# Surrogate-model predictions

BiMgFeO5 (space group P2_1/c, monoclinic), (1 0 -3) surface plane, from the bulk band edges by ML-hybrid DFT (HSE06) => VBM depth below vacuum 7.80 eV
Al17Ge39H44 glass (at.%, density 1.929 g/cm³) by ML-DFT (r2SCAN) (remark: a learned potential made the glass) => DC dielectric constant 12.8
Ni (001) on NaTaO3 (010) by ML-r²SCAN+rVV10 (remark: this method failed a lab check) => work of separation 0.87 J m⁻²
BePdF6 (space group R-3, rhombohedral), (2-1-16) surface plane by ML-DFT (r2SCAN) => VBM depth below vacuum 9.46 eV
Ga4NbOs4Rh (space group P4/m, tetragonal) by ML-DFT (r2SCAN) => G 110 GPa
ordered Hg0.5Cd0.5O (space group R-3m, rhombohedral), H interstitial by ML-DD-RSH-CAM (remark: further charges may be stable) => E(+/0) - E_VBM 2.67 eV
MgSe (space group P6_3mc, hexagonal), (10-10) surface plane, from the bulk band edges by ML-hybrid DFT (HSE06) => VBM depth below vacuum 6.95 eV
MgZrGa2 (space group P4/mmm, tetragonal) by ML-DFT (r2SCAN) => incompressibility 91 GPa